Estimates, from a fitted model

Columns: ML-estimated fundamental gap [electronvolts]; ML-estimated room-temperature thermal conductivity [W m⁻¹ K⁻¹]
NaSc0.3Lu0.7Te2, 1.83 1.30
SrCdSiSe4, 2.91 0.78
Mn(BiO3)2, 1.26 2.59
InSbS, 1.28 2.01
Ag3As0.8Sb0.2O3, 2.39 0.53
WSe1.7Te0.3, 1.46 14.4
Mg2HoPO6, 7.01 3.28
La3ZnGaS7, 2.96 1.16
Sn0.09TePb0.91, 0.22 1.64
P-1 Cs4B9Se0.27S8.73, 2.81 1.90
Sr2Cr0.47Mo1.53O6, 0.50 3.96
Ti2Fe2H6SO13, 2.35 2.69
CdSe0.94S0.06, 1.74 4.41
Mn0.7Zn0.3Ga2S4, 3.22 2.63
Cs0.66Rb0.34SnI3, 1.37 0.293
EuCo2O5, 1.14 4.31
CsLiCl2, 8.18 0.77
GaP0.3Sb0.7, 1.00 8.6
Pb0.4Sn0.6Se, 0.20 1.02
Ag3TaSe4, 2.26 0.97
Sr3FeP2WO12, 2.39 1.76
SeGe2, 0.85 4.52
PbTa1.2P0.8V2O11, 2.37 1.90
SrSn0.98Si0.02As2, 0.74 1.53
GaCs4Se8, 1.77 0.417
Na2Mg0.2Sr0.8GeS4, 3.72 1.27
Cu6Pt6S24H12, 1.13 4.00
CdS0.54Te0.46, 1.64 2.80
Al0.9Fe0.1C, 1.80 14.2
SnS1.66O0.34, 2.11 2.89
Cd0.95Ga0.05O (Fm-3m, cubic), 2.68 5.4
Rb3La2F9, 9.34 1.55